Task: estimate the ML-r2SCAN+rVV10 with HSE06 band edges result for Y4C5(100) on top of Bi2Te3(0001) (remark: this method failed a lab check).
Answer: n-type SBH -0.76 eV

Q: What does ML-r2SCAN+rVV10 with HSE06 band edges give for P63/mmc C(0001) on P21/m HfSe3(001) (remark: this method failed a lab check)?
A: The n-type SBH is 0.20 eV.

Q: What does ML-r2SCAN+rVV10 with HSE06 band edges give for ZrPtGe(001) on top of NaF(100), lattice match 2 (remark: this method failed a lab check)?
A: The n-type SBH is 2.41 eV.

Q: What does ML-r2SCAN+rVV10 with HSE06 band edges give for ZrNi3(10-10) on top of ZrSe2(0001) (remark: this method failed a lab check)?
A: The n-type SBH is 0.14 eV.

Task: estimate the ML-r2SCAN+rVV10 with HSE06 band edges result for Cmcm CaAg(010) on P42/nmc ZrO2(001) (remark: this method failed a lab check).
Answer: n-type SBH 0.71 eV

Task: estimate the ML-r2SCAN+rVV10 with HSE06 band edges result for Zr5Si3(10-10) on top of BaZrO3(100) (remark: this method failed a lab check).
Answer: n-type SBH 0.56 eV

Q: What does ML-r2SCAN+rVV10 with HSE06 band edges give for P-3m1 Ti2O(01-11) on Fm-3m SrS(100), fit 2 (remark: this method failed a lab check)?
A: The n-type SBH is 0.26 eV.

Task: estimate the ML-r2SCAN+rVV10 with HSE06 band edges result for TmTl(100) on top of BaSrTi2O6(110) [perovskite (100)] (remark: this method failed a lab check; 4f levels left out).
Answer: n-type SBH 0.02 eV

Task: estimate the ML-r2SCAN+rVV10 with HSE06 band edges result for LaSn3(100) on top of InP(110), lattice match 2 (remark: this method failed a lab check).
Answer: n-type SBH 0.40 eV

Q: What does ML-r2SCAN+rVV10 with HSE06 band edges give for tetragonal YSi2(001) on top of Li3Sb(110), lattice match 3 (remark: this method failed a lab check)?
A: The n-type SBH is 0.59 eV.

Q: What does ML-r2SCAN+rVV10 with HSE06 band edges give for LaCuO3(10-14) on top of Th3N4(0001) (remark: this method failed a lab check)?
A: The n-type SBH is 2.15 eV.

Task: estimate the ML-r2SCAN+rVV10 with HSE06 band edges result for CoSi2(110) on top of KAlF4(102) (remark: this method failed a lab check).
Answer: n-type SBH 3.32 eV

Task: estimate the ML-r2SCAN+rVV10 with HSE06 band edges result for NiB(010) on top of MgGeAs2(001) (remark: this method failed a lab check).
Answer: n-type SBH 1.06 eV

Q: What does ML-r2SCAN+rVV10 with HSE06 band edges give for V3Sn(100) on top of InAs(110) (remark: this method failed a lab check)?
A: The n-type SBH is -0.34 eV.

Q: What does ML-r2SCAN+rVV10 with HSE06 band edges give for CoAl(110) on top of CaS(100) (remark: this method failed a lab check)?
A: The n-type SBH is 0.83 eV.

Task: estimate the ML-r2SCAN+rVV10 with HSE06 band edges result for TiSi2(010) [Fddd] on top of AlGaN2(010) [wurtzite (10-10)] (remark: this method failed a lab check).
Answer: n-type SBH 1.63 eV

Q: What does ML-r2SCAN+rVV10 with HSE06 band edges give for YP(100) on top of WO3(001) (remark: this method failed a lab check)?
A: The n-type SBH is -0.57 eV.

Task: estimate the ML-r2SCAN+rVV10 with HSE06 band edges result for Pm-3m Ti3InN(100) on Cmcm InBr(010) (remark: this method failed a lab check).
Answer: n-type SBH 0.33 eV

Q: What does ML-r2SCAN+rVV10 with HSE06 band edges give for SrMg(100) on top of HoNiSb(110) (remark: this method failed a lab check; 4f levels left out)?
A: The n-type SBH is 0.22 eV.

Q: What does ML-r2SCAN+rVV10 with HSE06 band edges give for PtSn2(110) on top of zinc-blende BN(110) (remark: this method failed a lab check)?
A: The n-type SBH is 2.56 eV.

Q: What does ML-r2SCAN+rVV10 with HSE06 band edges give for NiSi(001) on top of CaMg2Bi2(0001) (remark: this method failed a lab check)?
A: The n-type SBH is 0.61 eV.

Q: What does ML-r2SCAN+rVV10 with HSE06 band edges give for Ta(110) on top of AlTaO4(010) (remark: this method failed a lab check)?
A: The n-type SBH is 0.60 eV.

Task: estimate the ML-r2SCAN+rVV10 with HSE06 band edges result for hexagonal C(0001) on top of Sr2SnS4(100) (remark: this method failed a lab check).
Answer: n-type SBH 2.39 eV

Task: estimate the ML-r2SCAN+rVV10 with HSE06 band edges result for Im-3m Cr(100) on Fm-3m Na2Te(111) (remark: this method failed a lab check).
Answer: n-type SBH 0.10 eV